Surrogate-model predictions

surrogate HSE06 gives a complex of a Mg atom occupying a Zr site and W at a Zr site in zircon (ZrSiO4) a pair binding energy at total charge +2 of 0.18 eV.
ML-estimated HSE06 predicts that Zn at a site normally held by Y and the La_Y substitutional defect on neighbouring sites in bixbyite Y2O3 has a stabilization energy of the pair in La_Y(0) + Zn_Y(0) → La_Y–Zn_Y(0) of 0.32 eV.
ML-predicted HSE06 gives the nearest-neighbour configuration of Cl at a site normally held by O and F occupying one O site in rutile GeO2 a reaction energy gain for Cl_O(+1) + F_O(+1) + 2 e⁻ → Cl_O–F_O(0) of 0.04 eV.
ML-r2SCAN gives the +2 state of Pd on interstitial sites in WSe2 (bulk 2H) an activation energy for migration of 1.13 eV.
surrogate HSE06 predicts that a complex of Zn in place of one B atom and a B vacancy in zinc-blende BN has an energy gain upon Zn_B(0) + v_B(+1) → Zn_B–v_B(+1) of 1.72 eV.
estimated HSE06 predicts that F on S's site next to Sr on Mo's site in 2H-MoS2 has a binding energy of the pair in charge state 0 of 2.01 eV.
ML-HSE06 predicts that the first-neighbour pair formed by a single Cl atom replacing O and an interstitial N atom in cubic Sc2O3 (Ia-3) has a neutral-state association energy of 3.07 eV.
ML-HSE06 gives the Ba_Ga-C_Ga pair in wurtzite GaN (P63mc) a binding energy for all-neutral constituents of 3.8 eV.
ML-HSE06 predicts that an interstitial Co atom directly beside S at a site normally held by O in polar orthorhombic HfO2 (remark: shallow levels aren't counted) has a transition level above valence band (+8/+7) of 0.12 eV.
surrogate HSE06 predicts that a Ga_Sn substitution paired with Sc in place of one Sn atom in rutile SnO2 has a pair binding energy (Ga_Sn(+1) + Sc_Sn(0) → Ga_Sn–Sc_Sn(+1)) of 0.85 eV.
ML-predicted r²SCAN predicts that vanadium migration by the interstitial mechanism in AlN (P63mc) (wurtzite, charge 0) has a migration barrier of 1.94 eV.
estimated HSE06 predicts that N occupying one O site adjacent to Fe substituting for Al in α-Al2O3 has a reaction energy gain for Fe_Al(0) + N_O(+2) → Fe_Al–N_O(+2) of 0.81 eV.